Machine-learning estimates, not calculations

film of hexagonal Hf5Ge3(10-10) on cubic Co(100) by ML-predicted r2SCAN+rVV10 → interfacial work of separation 4.36 J/m²
film of hexagonal CdS(0001)A on rhombohedral Bi2Se3(0001) by ML-predicted r2SCAN+rVV10 → interfacial work of separation 0.28 J/m²